Within ML-PBEsol, Zn11Co7Si16Pt2 in P42/mnm is found to have a shear modulus of 63 GPa.
Within ML-HSE06, Rb₄BeAs₂ in R3̄m, No. 166 is found to have an estimated E_gap of 1.40 eV.
Within ML-r²SCAN, a dilute Ba solute in Ru in P63/mmc is found to have a solution energy E_sol (elemental solute reference) of 6.11 eV.
Within ML-r²SCAN with HSE06 band edges, Nb3Au on InAlP2(001) (remark: this method failed a lab check) is found to have a Schottky barrier Φn of 1.01 eV.
A Mg vacancy (V_Mg) in chalcopyrite MgGeSb₂ (at the allowed chemical potentials that minimize its formation energy) was studied in ML-r²SCAN with HSE06 band edges (remark: further charges may be stable), where its defect formation energy with EF halfway between the VBM and CBM equals 1.17 eV.
Within ML-r²SCAN, a (110)-oriented Pu₂TiO₆ surface in P4₂/mnm, No. 136 is found to have a VBM depth below vacuum of 5.68 eV.
Within ML-r²SCAN and r²SCAN+rVV10, Cd₃Be₁₁Te₁₄ in P4̄m2, No. 115 is found to have an εs of 9.0.
Within ML-r²SCAN+rVV10, AlSO₂Br₃ in R3, No. 146 is found to have a hole effective mass mp* of 4.8 m₀.